Surrogate-model predictions

crystal & functional & remark & work of separation [J m-2] \\
\hline
TiAl$_3$(001) [I4/mmm]/Bi$_3$Se$_4$(0001) [R-3m] interface & ML-predicted r2SCAN+rVV10 & - & 2 \\
Pm-3m NbO(100) on P63/mmc SrCuAs(10-10) & ML-predicted r2SCAN+rVV10 & this method failed a lab check: work of separation & 1.7 \\
Ti$_5$Te$_4$(110) [I4/m]/LaSn$_3$(110) [Pm-3m] interface & ML-predicted r2SCAN+rVV10 & - & 0.8 \\
PdHg(101) [P4/mmm]/PbTi$_3$O$_7$(001) [P2$_1$/m] interface & ML-predicted r2SCAN+rVV10 & this method failed a lab check: work of separation & 0.7 \\
MnPt(101) [P4/mmm]/Al(100) [Fm-3m] interface & ML-predicted r2SCAN+rVV10 & - & 3.5 \\
LaAlO$_3$(10-14) [R-3c]/Y$_2$O$_3$(110) [Ia-3] interface & ML-predicted r2SCAN+rVV10 & - & 1.7 \\
NiMnSb(111) [F-43m]/Nb$_6$C$_5$(110) [C2/m] interface & ML-predicted r2SCAN+rVV10 & - & 3.8 \\
Co$_2$B(110) [I4/mcm]/Pt$_6$Si$_5$(001) [P2$_1$/m] interface & ML-predicted r2SCAN+rVV10 & - & 4.7 \\